ML estimates for materials that may not exist:

| Crystal | Symmetry | System | Theory | Remark | Result |
|---|---|---|---|---|---|
| HfCuAl | Imma | - | ML-r²SCAN | - | Drude plasma frequency 4.0 eV |
| a-Ta₁₅.₄Nb₆.₈Ti₄.₁Si₃.₃O₇₀.₄ | - | - | ML-r²SCAN+rVV10 | a learned potential made the glass | Young's modulus (Y) 84 GPa |
| amorphous W71Ir15Pt14 | - | - | ML-r²SCAN | a learned potential made the glass | mass density ρm 16.6 g/cm^3 |
| WCrBe₂(210) surface | Fm3̄m | - | ML-GGA-PBEsol | - | E_vac − EF 4.5 eV |
| tin(IV) selenite | P2₁/c | F_{O} center | ML-r²SCAN with HSE06 band edges | further charges may be stable | (+/0) donor level above the valence band 2.5 eV |
| LiAgS₄O₁₄ | P1̄ | - | ML-r²SCAN | - | electronic dielectric constant 3.4 |
| La₃Mg₆Nb₄In₃Si₄ | I4mm | - | ML-r²SCAN | - | shear modulus 43 GPa |
| Sr8Zr6In2Se3 | P2/m | - | ML-r²SCAN | - | B0 37 GPa |
| K2HfGe2O7 | P-3m1 | O migration by the vacancy mechanism, charge: -2, path: the easiest | ML-r²SCAN+U+rVV10 on a learned potential's paths | - | Em 0.7 eV |
| PtPSe₄ | P1 | - | ML-r²SCAN+rVV10 | - | shear modulus 15 GPa |
| Y in hcp Co at 600 K | - | - | ML-r²SCAN | - | free energy of grain boundary segregation -1.4 eV |
| strontium pyrotantalate | Fd3̄m | - | ML-r²SCAN | - | B0 170 GPa |
| Ba₃Rh₂Sn₄ | C2/m | - | ML-r²SCAN | - | E_f -0.7 eV atom⁻¹ |
| AgNiSbS₃ | C2 | Sbᵢ migration, ion charge: 2, path: the easiest | ML-r²SCAN+rVV10 on a learned potential's paths | - | Em 0.4 eV |
| interface of In₀.₁₈₇₅Ga₀.₈₁₂₅As₀.₁₈₇₅Sb₀.₈₁₂₅ with AlSb, (110) orientation, at the in-plane lattice constant of GaSb | - | - | ML-HSE06 + SOC | this method failed a lab check | valence band step from AlSb to In₀.₁₈₇₅Ga₀.₈₁₂₅As₀.₁₈₇₅Sb₀.₈₁₂₅ 0.4 eV |
| La₃Ga₅Al₆ | Pmmn | - | ML-r²SCAN | - | B0 74 GPa |
| Na₇Ca₁₃O₂₆ | P1̄ | - | ML-r²SCAN | - | shear modulus 38 GPa |
| amorphous Si76La24 oxide | - | - | ML-r²SCAN | a learned potential made the glass | estimated band gap Eg including band-tail states 4.5 eV |
| amorphous Si34H66 at 2.090 g/cm³ | - | - | ML-r²SCAN+rVV10 | a learned potential made the glass | per-atom formation energy 0.1 eV atom⁻¹ |
| film of TiIr₃(110) [Pm3̄m] on Ni₂In₃(011̄1) [P3̄m1] | - | - | ML-r²SCAN+rVV10 | this method failed a lab check | work of separation 3.6 J/m^2 |
| Co₂PAl | Fm3̄m | cobalt–phosphorus anti-site defect pair, charge: 0 | ML-r²SCAN | - | formation energy of a close antisite pair 3.0 eV |
| K2RbNi3F9 | Pnnm | - | ML-r²SCAN+U | - | estimated electronic band gap 4.9 eV |
| Ba₂SrH₆ | P1 | - | ML-HSE06+D3 | - | estimated electronic band gap 3.5 eV |
| YCoTeO6 | P6322 | temperature: 300 | ML-r²SCAN | - | lattice contribution to the thermal conductivity at 300 K (directional average, single isotope per element, r2SCAN + BTE) 17 W/m·K |
| KTa(BO₃)₂ | R3̄ | - | ML-r²SCAN | - | B0 64 GPa |
| CuInSe₂(110) [I4̄2d] with a Mo(110) [Im3̄m] overlayer | - | - | ML-r²SCAN+rVV10 with HSE06 band edges | this method failed a lab check | n-type Schottky barrier -0.3 eV |
| ordered Mg₀.₇₅Zn₀.₂₅Pt | P4/mmm | - | ML-r²SCAN, quasi-harmonic to first order | - | r²SCAN orientation-averaged coefficient of linear thermal expansion at 300 K 12 ppm/°C |
| TaTiRe2WN9 | Amm2 | - | ML-r²SCAN | - | E_f -0.6 eV atom⁻¹ |
| SrNiZn₂ | Cmcm | - | ML-r²SCAN | - | Drude plasma frequency 4.5 eV |
| interface of BaₓCa₁₋ₓSnO₃ (x = 0.5) with KNbₓSb₁₋ₓO₃ (x = 0.25), (001) orientation, at the in-plane lattice constant of LaLuO₃ | - | - | an ML model of a dielectric-dependent hybrid + SOC | this method failed a lab check | valence band step from KNb₀.₂₅Sb₀.₇₅O₃ to Ba₀.₅Ca₀.₅SnO₃ -0.3 eV |
| amorphous indium-silicon-tellurium (15 at.% In, 13 at.% Si and 72 at.% Te) | - | - | ML-r²SCAN | a learned potential made the glass | DC dielectric constant 20 |
| FeAu₃S₆ | P1̄ | at 300 K | ML-r²SCAN+U | - | lattice thermal conductivity κl in the absence of isotopic disorder 5 W/m·K |